Estimated by a model fitted to DFT

[estimated HSE06] hexagonal lanthanum oxide [P-3m1, No. 164], defect pair of a substitutional nitrogen impurity at the oxygen site and a substitutional nitrogen impurity at the oxygen site (NO–NO): binding energy of the complex (positive = bound) for neutral defects = 0.68 eV
[estimated HSE06] 4H-SiC [P63mc], Be on Si's site next to Ta on Si's site: binding energy of the complex (positive = bound) for Be_Si⁻ + Ta_Si⁺ ⇌ (Be_Si-Ta_Si)⁰ = 0.79 eV
[surrogate HSE06] alpha-quartz SiO2 [P3221], interstitial Li next to interstitial O: binding energy of the complex (positive = bound) for Li_i⁺ + O_i²⁻ ⇌ (Li_i-O_i)⁻ = 3.05 eV
[ML-predicted HSE06] monoclinic hafnium oxide [P21/c, No. 14], defect pair of a substitutional phosphorus impurity at the hafnium site and interstitial hydrogen (P_Hf–H_i) (remark: shallow levels aren't counted): transition level (2−/4−) above Ev = 5.31 eV